compound & space group & method & long-wavelength refractive index \\
\hline
C16H14Cl2Sc2Si2O2 & P21/c & ML-r²SCAN+rVV10 shifted to the HSE06 gap & 1.85 \\
H28C21NCl3O5 & P-1 & ML-r²SCAN+rVV10 shifted to the HSE06 gap & 1.71 \\
CdCeRbTe$_3$ & #63 & ML-r²SCAN+rVV10 shifted to the HSE06 gap & 2.31 \\
Ba$_2$LaAs$_2$O$_{11}$P & #14 & ML-r²SCAN shifted to the HSE06 gap & 1.73 \\
Ba3MgGa2SnO9 & R-3 & ML-r²SCAN shifted to the HSE06 gap & 1.88 \\
C30H40S2 & P-1 & ML-r²SCAN+rVV10 shifted to the HSE06 gap & 1.80 \\
ScMg$_2$La$_3$Te$_2$S$_6$ & #2 & ML-r²SCAN+rVV10 shifted to the HSE06 gap & 2.63 \\
H$_{24}$C$_{31}$NCl$_3$O$_9$ & #2 & ML-r²SCAN+rVV10 shifted to the HSE06 gap & 1.82 \\
K3HoGe2O7 & P63/mmc & ML-r²SCAN shifted to the HSE06 gap & 1.65 \\
Nb$_3$In$_2$Cl$_9$ & #12 & ML-r²SCAN shifted to the HSE06 gap & 2.41 \\
InAlNa$_4$Cs$_2$As$_2$P$_2$ & #2 & ML-r²SCAN+rVV10 shifted to the HSE06 gap & 2.59 \\
Tl$_2$UZr$_6$Te$_2$O$_{19}$ & #2 & ML-r²SCAN shifted to the HSE06 gap & 2.11 \\
In$_6$Na$_4$Rb$_2$S$_9$ & #167 & ML-r²SCAN shifted to the HSE06 gap & 2.29 \\
PtNa$_2$KO$_2$ & #58 & ML-r²SCAN shifted to the HSE06 gap & 1.93 \\
NbRb$_3$O$_4$ & #217 & ML-r²SCAN shifted to the HSE06 gap with spin–orbit coupling & 1.69 \\
V$_2$Bi$_4$O$_{11}$ & #14 & ML-r²SCAN+U shifted to the HSE06 gap & 2.32 \\
C5H5N5O & P21/c & ML-r²SCAN+rVV10 shifted to the HSE06 gap & 1.80 \\
CoPSe$_3$ & #62 & ML-r²SCAN+rVV10 shifted to the HSE06 gap & 3.55 \\
Li$_3$FrSeS & #156 & ML-r²SCAN+rVV10 shifted to the HSE06 gap & 1.99 \\
SnK$_3$F$_7$ & #127 & ML-r²SCAN shifted to the HSE06 gap & 1.409 \\
rubidium nickel trichloride & #194 & ML-r²SCAN+U+rVV10 shifted to the HSE06 gap & 1.75 \\
BaRb$_2$SeS & #8 & ML-r²SCAN+rVV10 shifted to the HSE06 gap & 1.92 \\
Ti$_2$MnSr$_3$O$_9$ & #164 & ML-r²SCAN+U shifted to the HSE06 gap & 2.28 \\
TlNaB$_2$H$_8$ & #148 & ML-r²SCAN+rVV10 shifted to the HSE06 gap & 1.74 \\